Surrogate-model predictions for possibly hypothetical materials (not calculations):

| formula | space group | case | method | result |
|---|---|---|---|---|
| YNiNpO6 | P-31c | - | ML-r2SCAN+U and HSE06 | band strength A of the most intense IR absorption 2762 km/mol |
| monoclinic SrRh<sub>4</sub>S<sub>8</sub> | C2/m, #12 | - | ML-DFT-r2SCAN | m*<sub>DOS</sub>,h 2.98 m0 |
| hexagonal BiAu<sub>3</sub>Zn<sub>2</sub> | P6/mmm, #191 | - | ML-DFT-r2SCAN | N(E<sub>F</sub>) 0.315 per eV per atom |
| rhombohedral YPd<sub>4</sub>TiAl<sub>2</sub> | R-3m, #166 | - | ML-DFT-r2SCAN | lowest plasma frequency ω<sub>p</sub> 3.03 eV |
| Mg3Ta2Ir24Ru9Au10 | R3m | - | ML-DFT-r2SCAN | net magnetization 0.000 Bohr magnetons per atom |
| tetragonal Sr<sub>2</sub>Co<sub>2</sub>AlSn | P4mm, #99 | - | ML-DFT-r2SCAN | reflectance (λ = 550 nm) 45.2 % |
| Y2FeCoGe4 | Amm2, No. 38 | - | ML-DFT-r2SCAN | reflectance at the dip minimum 42.6 % |
| tetragonal Ru<sub>4</sub>InGe<sub>6</sub> | I-42m, #121 | - | ML-DFT-r2SCAN | wavelength at the reflectance minimum 624 nm |
| rhombohedral Ta<sub>2</sub>AlC | R-3m, #166 | - | ML-DFT-r2SCAN | lowest of the three principal unscreened plasma energies 3.07 eV |
| BaSrZnSb2 (barium strontium zinc antimonide) | #36 | 300 K | ML-r2SCAN+rVV10 | phonon thermal diffusivity D<sub>ph</sub> 1.04 mm²/s |
| tetragonal Lu<sub>4</sub>Ni<sub>5</sub>Bi<sub>6</sub>O<sub>20</sub> | P4/mmm, #123 | - | ML-DFT-r2SCAN | ω<sub>LO</sub>,max 681 cm^-1 |
| Mg5Sn2Au | Pbam | - | ML-DFT-r2SCAN | absorptive part of the interband relative permittivity at 5 eV 3.08 |